orthorhombic AlIrMg (space group Pbcm) / ML-r2SCAN / plasma frequency 4.22 eV
orthorhombic Al4Pd2ScY (space group Amm2) / ML-r2SCAN / plasma frequency 3.85 eV
rhombohedral Pb3Pd5Ni10Sc36 (space group R3m) / ML-r2SCAN / plasma frequency 1.04 eV
hexagonal Zn4In2Sr3 (space group P63/mmc) / ML-r2SCAN / plasma frequency 3.25 eV
orthorhombic Sn3Pd13Ni4 (space group Pmm2) / ML-r2SCAN / plasma frequency 3.27 eV
tetragonal Al8Rh4Sc (space group I4/mmm) / ML-r2SCAN / plasma frequency 4.11 eV
Hf4Be4AlGaIr5Rh5 (space group R-3m) / ML-r2SCAN / plasma frequency 3.33 eV
orthorhombic AlRh2Y6 (space group Immm) / ML-r2SCAN / plasma frequency 1.60 eV
cubic Mn4Cu3O12 (space group Im-3) / ML-r2SCAN+U / plasma frequency 1.73 eV
hexagonal PdS (space group P63/mmc) / ML-r2SCAN, from the Fermi surface / mean plasma frequency 4.51 eV
tetragonal Pd2Sc2As (space group P4/mbm) / ML-r2SCAN / plasma frequency 4.16 eV
Zr3Cr17FeSi37 (space group P-62m) / ML-r2SCAN / plasma frequency 1.09 eV
monoclinic InAu2Zr6S3 (space group C2/m) / ML-r2SCAN / plasma frequency 2.69 eV
Ba2Al8NiRh6 (space group P4/mmm) / an ML model of the bands' velocities (r2SCAN, with PBEsol's spin-orbit correction) / plasma energy in r2SCAN 3.34 eV
Sr3PdGa3Si2 (space group P-62m) / ML-r2SCAN / plasma frequency 3.31 eV
monoclinic Sn3NiBi (space group P21/m) / ML-r2SCAN / plasma frequency 4.61 eV
tetragonal AgCu2Sc2 (space group P4/mbm) / ML-r2SCAN / plasma frequency 4.03 eV
orthorhombic AgNiCuSc (space group Pmmm) / ML-r2SCAN / plasma frequency 4.99 eV
orthorhombic PtPdMo (space group Ama2) / ML-r2SCAN / plasma frequency 4.75 eV
FePt12Ga3 (space group P4/mmm) / ML-r2SCAN / plasma frequency 3.57 eV
orthorhombic InAg5Mg2 (space group Pbam) / ML-r2SCAN / plasma frequency 7.33 eV
monoclinic Cu5V2Cl6F5 (space group Cm) / ML-r2SCAN+U / plasma frequency 0.57 eV
monoclinic Ca3B4In2 (space group C2/m) / ML-r2SCAN / plasma frequency 3.51 eV
orthorhombic La3BCBr3 (space group Amm2) / ML-r2SCAN / plasma frequency 1.88 eV
La2TcSi2 (space group P42/mnm) / ML-r2SCAN / plasma frequency 1.79 eV
hexagonal VN (space group P-6m2) / ML-r2SCAN / plasma frequency 1.43 eV
Tm2TaGe2 (space group P4/mbm) / ML-r2SCAN / plasma frequency 2.48 eV
tetragonal ZnAu2Cd (space group P4/mmm) / ML-r2SCAN / plasma frequency 8.83 eV
tetragonal Ru6Pd3In3Ti9Sr8 (space group P4/mmm) / ML-r2SCAN / plasma frequency 2.26 eV
tetragonal In3AlBa2Ge4 (space group I4/mmm) / ML-r2SCAN / plasma frequency 4.78 eV
tetragonal MnSrO4 (space group I41/a) / ML-r2SCAN / plasma frequency 0.57 eV
orthorhombic Ga4Co9Mn3 (space group Amm2) / ML-r2SCAN / plasma frequency 4.15 eV